These calculated values have been blurred a little, so none is exact

- β-Ga2O3, S atom occupying an O site next to Si at a Ga site: approximate HSE06 (remark: S_O–Si_Ga(+5) has rearranged away from the named sites; S_O–Si_Ga(+5) may not be converged; the host may rearrange around S_O–Si_Ga(+5)) thermodynamic charge transition level (+5/+3) from the valence band 0.62 eV
- o-HfO2 [Pca21], C_O-C_O pair: approximate HSE06 (remark: a level of C_O–C_O may be missing) +2/+1 ionization level above the VBM 3.57 eV
- low quartz (SiO2), extra, interstitial lithium atom beside tin on the silicon site: approximate HSE06 transition level above valence band (+1/0) 5.16 eV
- beta-Si3N4 [P63/m], C_N-Mg_Si complex: approximate HSE06 (remark: C_N–Mg_Si can rearrange into a lower defect) energy of the +1/0 transition above the valence band top 0.75 eV
- HfZrO4 [Pc], Y occupying one Hf site with Ti substituting for Hf as its nearest neighbour, an ordered alloy: approximate HSE06 location of ε(0/-1) above the valence band edge 0.59 eV
- rhombohedral perovskite LaAlO3, empty O lattice site and a vacant O site on neighbouring sites: approximate HSE06 +4/+2 level relative to the VBM 3.28 eV
- alpha-Al2O3 [R-3c], Zn at a site normally held by Al with the V_Al defect as its nearest neighbour: approximate HSE06 (remark: Zn_Al–v_Al can rearrange into a lower defect) transition level above valence band (-2/-3) 1.54 eV
- 3C-SiC [F-43m], nearest-neighbor pair of boron substituting for carbon and an aluminum atom occupying a silicon site: approximate HSE06 0/-1 charge-state transition energy above the VBM 0.78 eV
- bixbyite Y2O3, Zr-on-Y substitution directly beside substitutional Zr on the Y site: approximate HSE06 transition level for -1/-2 relative to the VBM 5.2 eV
- ZrSiO4 [I41/amd], complex of the O vacancy and a vacant O site: approximate HSE06 transition level above valence band (+4/+1) 3.16 eV
- orthorhombic Si2N2O, complex of a C_N substitution and a N_O substitution: approximate HSE06 transition level above valence band (0/-1) 2.63 eV
- zinc-blende AlAs [F-43m], Si_Al-V_As complex: approximate HSE06 (remark: Si_Al–v_As(-2) can rearrange into a lower defect; Si_Al–v_As can rearrange into a lower defect; at or just beyond a band edge in HSE06) transition level above valence band (-1/-2) 2.49 eV
- hexagonal La2O3 [P-3m1], strontium on the lanthanum site: approximate HSE06 transition level for 0/-1 relative to the VBM 0.15 eV
- wurtzite AlN [P63mc], Si_Al-V_N pair: approximate HSE06 transition level above valence band (+2/+1) 2.76 eV
- fluorite CeO2, vacant oxygen site: approximate HSE06 (remark: a lower state of v_O(+1) may be missing) ε(+2/+1) − E_V 2.99 eV
- monoclinic ZrO2 [P21/c], nearest-neighbor pair of a vacancy on the O site and Hf at a Zr site: approximate HSE06 transition level for +2/+1 relative to the VBM 3.96 eV
- wurtzite GaN [P63mc], F on N's site next to F on N's site: approximate HSE06 thermodynamic charge transition level (+4/+2) from the valence band 0.97 eV
- diamond cubic Si, Ga_Si-Cr_i pair: approximate HSE06 +1/0 ionization level above the VBM 0.37 eV
- bixbyite In2O3, Al on In's site next to N on O's site: approximate HSE06 energy of the +2/+1 transition above the valence band top 1.78 eV
- BN [F-43m], vacancy on the N site beside a C atom occupying a N site: approximate HSE06 (remark: C_N–v_N can rearrange into a lower defect) transition level above valence band (-1/-2) 5.29 eV
- B4 ZnO, vacant O site paired with Ga at a site normally held by Zn at nearest-neighbour distance: approximate HSE06 E(+3/+1) − E_VBM 0.81 eV
- cubic BAs [F-43m], single C atom replacing As directly beside the As vacancy: approximate HSE06 (remark: C_As–v_As(-1) can rearrange into a lower defect; C_As–v_As(-2) can rearrange into a lower defect; at or just beyond a band edge in HSE06) transition level above valence band (-1/-2) 2.16 eV
- germanium, complex of a vacancy on the Ge sublattice and C at a site normally held by Ge at nearest-neighbour separation: approximate HSE06 0/-1 level, VBM-referenced 0.55 eV
- rutile SnO2, N occupying one O site in the first coordination shell of Ga occupying one Sn site: approximate HSE06 (remark: Ga_Sn–N_O(+4) may not be converged; Ga_Sn–N_O(+3) has rearranged away from the named sites) +4/+3 thermodynamic level (from VBM) 1.05 eV